Calculated results with some random noise added

| Crystal | Symmetry | System | Theory | Remark | Result |
|---|---|---|---|---|---|
| monoclinic ZrO2 | - | substitutional Y on the Zr site in the first coordination shell of Ge on the Zr sublattice | approximate HSE06 | the host may rearrange around Ge_Zr–Y_Zr(+1); the host may rearrange around Y_Zr(+1) | Fermi-level-dependent binding energy at the host's own trapped hole's level 0.51 eV |
| diamond cubic Si | - | Ga_Si-Te_Si pair | approximate HSE06 | - | fixed-charge binding energy (q = +1) 1.12 eV |
| diamond (C) | - | N_C substitutional defect paired with Sn substituting for C at nearest-neighbour distance | approximate HSE06 | - | pair binding energy for a Fermi level at the conduction band's bottom 2.32 eV |
| 4H-SiC | - | Mg-on-Si substitution and an interstitial C atom on neighbouring sites | approximate HSE06 | Mg_Si–C_i can rearrange into a lower defect | binding energy associated with Mg_Si(-1) + C_i(+1) → Mg_Si–C_i(0) 2.99 eV |
| β-Ga2O3 | - | Be on Ga's site next to In on Ga's site | approximate HSE06 | - | pair binding energy at total charge 0 0.63 eV |
| α-quartz SiO2 | - | single Mg atom replacing Si in the first coordination shell of the Mg-on-Si substitution | approximate HSE06 | Mg_Si–Mg_Si(-3) may not be converged; Mg_Si–Mg_Si can rearrange into a lower defect | binding energy (attraction positive) for Mg_Si(-2) + Mg_Si(-1) → Mg_Si–Mg_Si(-3) -0.78 eV |
| bixbyite In2O3 | - | 1NN complex of Ge on the In sublattice with the Zr-on-In substitution | approximate HSE06 | - | complex binding energy with E_F at mid-gap -0.51 eV |
| polar orthorhombic HfO2 | - | complex of substitutional fluorine on the oxygen sublattice and nitrogen in place of one oxygen atom | approximate HSE06 | - | pair binding energy (F_O(-1) + N_O(-1) → F_O–N_O(-2)) 0.06 eV |
| hexagonal La2O3 | P-3m1 | substitutional F on the O sublattice paired with the La vacancy | approximate HSE06 | the host may rearrange around F_O–v_La(+1); F_O–v_La can rearrange into a lower defect; the host may rearrange around v_La(0) | complex binding energy for total charge +1 0.05 eV |
| Ge-I | - | nearest-neighbour configuration of the N_Ge substitutional defect and C substituting for Ge | approximate HSE06 | - | binding energy, neutral complex from neutral partners 0.77 eV |
| β-Si3N4 | - | B on Si's site next to Ge on Si's site | approximate HSE06 | - | association energy for B_Si(-1) + Ge_Si(0) → B_Si–Ge_Si(-1) 0.43 eV |
| α-Al2O3 | R-3c | C on Al's site next to interstitial O | approximate HSE06 | - | association energy for C_Al(+1) + O_i(0) → C_Al–O_i(+1) 0.45 eV |
| rutile GeO2 | - | Ga on Ge's site next to N on O's site | approximate HSE06 | Ga_Ge–N_O(+4) may not be converged; the host may rearrange around N_O(+4) | charge-conserving binding energy for Ga_Ge(0) + N_O(+4) → Ga_Ge–N_O(+4) 2.99 eV |
| Hf0.5Zr0.5O2 in hafnia's polar orthorhombic form, with Hf and Zr in alternate (001) planes | - | Si on Hf's site next to a vacancy of O | approximate HSE06 | - | fixed-charge binding energy (q = +2) 1.32 eV |
| crystalline InGaZnO4, with Ga and Zn ordered in rows | - | complex of a F interstitial and interstitial H | approximate HSE06 | F_i can rearrange into a lower defect | binding energy evaluated at mid-gap 1.2 eV |
| HfSiO4 | I41/amd | H_i interstitial beside the O vacancy | approximate HSE06 | - | fixed-charge binding energy for v_O(0) + H_i(-1) → v_O–H_i(-1) 0.25 eV |